Machine-learned estimates follow: all values approximate what the named method would give, and none is a calculation or measurement. Some random noise has been added.

For magnesium substituting for Si at the Ir2Si/SiGe(110) interface (remark: an idealized interface), ML-predicted r2SCAN meta-GGA gives the bulk-to-interface transfer energy (dopant energy at the best interface site minus that in the semiconductor) as about -2.5 eV.
The ML-predicted r2SCAN meta-GGA prediction for the segregation energy (dopant energy at the best interface site minus that inside the semiconductor) of an interstitial chromium atom at the interface that SiGe(110) forms with Y3Si5 (remark: an idealized interface) is -1.80 eV.
ML-predicted r2SCAN meta-GGA predicts the segregation energy per atom (most stable interface position minus a position inside the semiconductor) for the a-HfTiO4/Si(100) interface with arsenic at a site normally held by Si (remark: an idealized interface; a learned potential made the glass) to be -0.6 eV.
The predicted interfacial dopant segregation energy for an extra niobium atom between lattice sites at the buried interface of a-Zr0.7La0.3O1.85-covered Si(100) (remark: an idealized interface; a learned potential made the glass), using ML-predicted r2SCAN meta-GGA, is about -0.23 eV.
Our ML-predicted r2SCAN meta-GGA estimate of the energy of segregation (dopant at the optimal interface site minus dopant in the semiconductor) for the Mg_Ge substitutional defect at the junction of a-AlLaO3 and Ge(100) (remark: an idealized interface; a learned potential made the glass) is about -2.1 eV.
The segregation energy per dopant atom that ML-predicted r2SCAN meta-GGA assigns to interstitial chlorine at an interface site in the Pt3Si (cementite type)/SiGe(110) stack (remark: an idealized interface) is -4.0 eV.
ML-predicted r2SCAN meta-GGA | silicon at a site normally held by Ge at the interface of Nb (bcc) on Ge(111) (remark: an idealized interface) | segregation energy (best interface site versus semiconductor bulk, negative values favour pile-up) | -0.4 eV
With the ML-predicted r2SCAN meta-GGA functional, the best-site segregation energy (interface minus semiconductor interior) for Cr on Ge(111) with one oxygen atom in an interstitial position at the interface (remark: an idealized interface) works out to -0.9 eV.
The short answer is that the ML-predicted r2SCAN meta-GGA segregation energy for a single tin atom replacing Si at the plane of contact between SrSi and Si(110) (remark: an idealized interface) is -0.6 eV.
In ML-predicted r2SCAN meta-GGA, the best-site segregation energy (interface minus semiconductor interior) associated with antimony on the Si sublattice at the buried interface of ZrGe-covered SiGe(100) (remark: an idealized interface) is -1.23 eV.
